| crystal | space group | theory | result |
|---|---|---|---|
| Sb<sub>5</sub>In<sub>2</sub>Co<sub>12</sub> | C2/m, monoclinic | ML-r2SCAN, from the Fermi surface | mean intraband plasma frequency 2.34 eV |
| Mn2Pd4Al3 | C2/m | ML-r²SCAN | unscreened plasma frequency 4.25 eV |
| CaInGaSn | Pmmm | ML-r²SCAN | unscreened plasma frequency 7.27 eV |
| RhPt<sub>6</sub>Ir<sub>3</sub>Co<sub>2</sub> | P3, trigonal | ML-r²SCAN | unscreened plasma frequency 4.14 eV |
| ordered Hf<sub>0.75</sub>Ti<sub>0.25</sub>Ru | P4/m, tetragonal | ML-r²SCAN | unscreened plasma frequency 4.41 eV |
| PdCu<sub>2</sub>Hf<sub>2</sub> | P4/mbm, tetragonal | ML-r²SCAN | unscreened plasma frequency 3.65 eV |
| Ga<sub>2</sub>InNi<sub>3</sub> | P6/mmm, hexagonal | ML-r²SCAN | unscreened plasma frequency 5.27 eV |
| Laves phase Bi<sub>2</sub>Rb | - | ML-r2SCAN+rVV10, from the Fermi surface | mean intraband plasma frequency 6.71 eV |